Task: estimate the ML-HSE06 + spin-orbit coupling result for the junction between ZnS0.25Se0.4375Te0.3125 and AlAs1−xSbx (x = 0.4375), (001) orientation, at the in-plane lattice constant of GaAs (remark: this method failed a lab check).
Answer: conduction-band offset (AlAs0.5625Sb0.4375 minus ZnS0.25Se0.4375Te0.3125) 0.0 eV

Q: What does ML-r2SCAN give for ordered Cs0.5K0.5TlF4 in P1, No. 1?
A: The effective mass (holes) is 11 m_0.

Q: What does ML-r2SCAN give for the (010) surface of HfZn2Si18O38 in Pbcn?
A: The E_surf is 0.9 J/m2.

Task: estimate the ML-r2SCAN with HSE06 band edges result for a Zn-site vacancy in Ga4SSb4Zn in R3m, No. 160 (defect formation energy minimized over growth conditions) (remark: further charges may be stable).
Answer: formation energy for E_F in the middle of the band gap 0.3 eV

Task: estimate the ML-r2SCAN result for a (100) slab of KSn2Zn4 in P42/mnm, No. 136.
Answer: electron work function 2.8 eV

Task: estimate the ML-r2SCAN with HSE06 band edges result for PtTe2 on AlN(0001) (remark: this method failed a lab check).
Answer: E_c − E_F at the interface 1.6 eV

Task: estimate the ML-r2SCAN+rVV10 result for single-layer WS2 contacted by NbS2.
Answer: unrelaxed work of separation W_sep 0.3 J/m2

Task: estimate the ML-HSE06 result for CeGeH3S2I4 in Ama2.
Answer: estimated VBM–CBM gap 3.0 eV

Q: What does ML-r2SCAN+rVV10 with HSE06 band edges give for interstitial Cu in CuSbS3 in R-3 (in the growth that favours it most) (remark: further charges may be stable)?
A: The formation energy for E_F in the middle of the band gap is 0.1 eV.

Task: estimate the ML-r2SCAN result for a (210) slab of Mg10Ni2SnY5Zr in P4/mmm, No. 123.
Answer: electron work function 3.4 eV

Task: estimate the ML-r2SCAN result for Cu2SnTe in Pm-3m, No. 221.
Answer: intraband plasma frequency 6.5 eV

Task: estimate the ML-r2SCAN+rVV10 with HSE06 band edges result for BaSe (100) [Fm-3m]/TiNiSn (110) [F-43m].
Answer: valence-band offset (BaSe minus TiNiSn) -1.9 eV

Q: What does ML-RPBE give for a (131) slab of CCo2Ge2Y2 in C2/m, No. 12?
A: The OH adsorption energy (RPBE) is -1.3 eV.

Task: estimate the ML-r2SCAN+rVV10 result for amorphous La85N15 oxynitride with 71% N (remark: a learned potential made the glass).
Answer: elastic modulus 69 GPa

Q: What does ML-r2SCAN give for the Pd–Sc exchange defect in CsCl-type PdSc (charge: 0)?
A: The formation energy of a close antisite pair is 2.3 eV.

Task: estimate the ML-HSE06 result for CuO24Si6V6 in C2/c, No. 15.
Answer: high-frequency relative permittivity 4.1